Learned estimates of DFT results (not first-principles results):

Calculations on monolayer PbI2 on VTe2 with ML-r²SCAN+rVV10 yield an unrelaxed interfacial cleavage energy of 0.20 J/m².

With ML-r²SCAN+rVV10, we obtain for the Cu (111)/1L-arsenene junction an unrelaxed interfacial cleavage energy of 1.22 J/m².

With ML-r²SCAN+rVV10, we obtain for the ZrSiTe/1L-MoS₂ junction an unrelaxed interfacial cleavage energy of 0.29 J/m².

With ML-r²SCAN+rVV10, we obtain for the Cu₃Au (111)/1L-SnS₂ junction an unrelaxed interfacial cleavage energy of 1.33 J/m².

With ML-r²SCAN+rVV10, we obtain for the WSi₂ (110)/1L-ZrS₂ junction an unrelaxed interfacial cleavage energy of 1.03 J/m².

With ML-r²SCAN+rVV10, we obtain for the Ru (101̄0)/1L-HfS₂ junction an unrelaxed interfacial cleavage energy of 2.10 J/m².

With ML-r²SCAN+rVV10, we obtain for monolayer ZrS3 on CuZn(110) an unrelaxed interfacial cleavage energy of 0.69 J/m².

Calculations on monolayer InSe on ZrSiSe with ML-r²SCAN+rVV10 yield an unrelaxed interfacial cleavage energy of 0.28 J/m².